# Approximate values from a learned model (not simulated directly)

When Br3Mn6P2Rh (C2/m) is calculated with ML-r2SCAN+rVV10, the average electron effective mass is 1.80 m_e.

When Al2Se4V (P-3m1) is calculated with ML-r2SCAN+rVV10, the average electron effective mass is 0.68 m_e.

We ran ML-r2SCAN meta-GGA on CsNaP2Zn2 (P-3m1) and found that its average electron effective mass is 0.38 m_e.

We ran ML-r2SCAN meta-GGA on MgSi9C9 (I4cm) and found that its average electron effective mass is 0.43 m_e.

When LaGaSe2 (Pmc21) is calculated with ML-r2SCAN meta-GGA, the average electron effective mass is 0.41 m_e.

When MoO6SnSr2 (P2_1/c) is calculated with ML-r2SCAN+U, the average electron effective mass is 4.9 m_e.

We ran ML-r2SCAN, without spin-orbit coupling, over all directions on O6Sb2Sr (P6_3/mcm) and found that its average electron effective mass is 0.42 m_e.

When Sb2SnTe4 (R-3m) is calculated with ML-r2SCAN meta-GGA, the average electron effective mass is 0.166 m_e.